Approximate values: calculated results with some random noise added.

In the case of tungsten ditelluride/tin monosulfide bilayer (remark: this method failed a lab check: barrier for holes), the valence band offset Ev(bottom layer) − Ev(top layer) from approximate r2SCAN+rVV10 with HSE06 band edges is 0.29 eV.
Q: What is the approximate r2SCAN+rVV10 work of separation per unit area for P6/mmm TaB2(10-11) on F-43m ScNiBi(110) (remark: this method failed a lab check: work of separation)? A: about 2.15 J/m².
In this work, the migration energy along [0 1 0] for P migration by the interstitial mechanism in Al2O3 (C2/m, θ-phase, charge +5) (remark: r2SCAN's barrier changed by +0.41 eV from the smaller supercell to the larger, so it may not be converged in the cell's size; In r2SCAN a form with the displaced host atom further from the guest, or the host further rearranged, lies up to 0.6 eV below the lowest compact form) at the approximate HSE06 level is about 2.6 eV.
Property: impurity segregation energy (interface minus bulk Si₀.₅Ge₀.₅); system: F as an interstitial at the interface of Si0.5Ge0.5 on Si(001) (0.84×10¹⁴ per cm²) (remark: the alloy is an ordered stand-in); approximate r²SCAN value: about 0.08 eV.
Modelling the zinc–vacancy pair moving on the nickel sublattice in fcc Ni with approximate r²SCAN, one finds that the vacancy formation energy is about 1.27 eV.
Going by approximate HSE06, the metastable triple acceptor level (2−/3−) below Ec for the titanium–vacancy complex (Ti_Si–V_Si) in β-Si₃N₄ (P6₃/m, hexagonal) (remark: the host may rearrange around Ti_Si–v_Si(-2); Ti_Si–v_Si can rearrange into a lower defect) should be 2.9 eV.
The entry for the carbon–vacancy complex (C_N–V_N) in sinoite (Si₂N₂O) (remark: C_N–v_N can rearrange into a lower defect) records the approximate r²SCAN double acceptor level (−/2−) above Ev as about 3.76 eV.
The table lists the approximate r2SCAN (VASP, unrelaxed, k points: 4) electron injection barrier shift for the Si/amorphous Ti₀.₅₀Si₀.₅₀ interface (sample 14) with B in place of Si at site 3 of layer 1 (neighboring atoms: 4 Ti and 2 Si) as 0.08 eV.
The migration barrier ΔEm in all three dimensions (upper limit) obtained with approximate r²SCAN for the ruthenium–vacancy pair moving on the nickel sublattice in orthorhombic NiSi is 3.14 eV.
The E_mig for 3D diffusion for Ni migration by the interstitial mechanism in GaAs (F-43m, zinc-blende, charge 0), according to approximate HSE06, is about 0.37 eV.
The predicted complex binding energy (neutral pair from neutral constituents, positive if bound) for Mg on Ti's site next to Nb on Ti's site in anatase TiO2 (I41/amd), using approximate HSE06, is about 2.62 eV.
Within approximate HSE06, the double donor level (2+/+) above Ev for O on N's site next to Ti on Al's site in wurtzite AlN (P63mc) comes to about 2.84 eV.
Our approximate HSE06 estimate of the complex binding energy (neutral pair from neutral constituents, positive if bound) for Hf on Zr's site next to Nb on Zr's site in monoclinic ZrO2 (P21/c) is -0.8 eV.
Q: What is the approximate HSE06 acceptor level (0/−) below Ec for C on O's site next to Sn on In's site in bixbyite In2O3 (Ia-3) (remark: at or just beyond a band edge in HSE06)? A: about 0.15 eV.
